Sr$_{2}$SnS$_{5}$ [P2$_{1}$2$_{1}$2, #18] / ML-r²SCAN / predicted direct band gap: 1.6 eV
CsGa3(SeO3)2F6 [P63mc] / ML-r2SCAN+rVV10 / predicted direct band gap: 5.7 eV
Lu$_{3}$Y(GaO$_{3}$)$_{4}$ [R3, #146] / ML-HSE06 / predicted direct band gap: 5.5 eV
Mg$_{2}$Ga$_{2}$PN$_{5}$ [Pna2$_{1}$, #33] / ML-HSE06 / predicted direct band gap: 4.1 eV
C11H8AuCl2N [Cc] / ML-r2SCAN+rVV10 / predicted direct band gap: 2.6 eV
NbPF$_{10}$ [P$\bar{1}$, #2] / ML-HSE06 / predicted direct band gap: 7.0 eV
BiCr2O2(PO4) [Pnma] / ML-r²SCAN / predicted direct band gap: 1.8 eV
Sr$_{2}$ZnPN [P2$_{1}$/m, #11] / ML-HSE06 / predicted direct band gap: 1.9 eV
CrO3 [P21/c] / ML-r2SCAN+U+rVV10 / predicted direct band gap: 2.4 eV
K$_{2}$MnSi$_{3}$O$_{8}$ [P1, #1] / ML-HSE06 / predicted direct band gap: 4.0 eV
ZnLaAgF$_{6}$ [P3, #143] / ML-PBE0 / predicted direct band gap: 6.2 eV
C$_{8}$H$_{20}$N$_{2}$NiO$_{6}$ [P2$_{1}$/c, #14] / ML-HSE06 / predicted direct band gap: 5.4 eV
SiPH$_{22}$C$_{9}$ICl$_{3}$ [P2$_{1}$, #4] / ML-r2SCAN+rVV10 / predicted direct band gap: 3.8 eV
Zn(AsO$_{2}$)Cl$_{3}$ [P6$_{3}$/m, #176] / ML-HSE06 / predicted direct band gap: 4.7 eV
C$_{18}$H$_{12}$AlF$_{6}$ [P$\bar{1}$, #2] / ML-HSE06 / predicted direct band gap: 2.1 eV
In$_{4}$SnS$_{8}$ [R3m, #160] / ML-HSE06+D3 / predicted direct band gap: 1.3 eV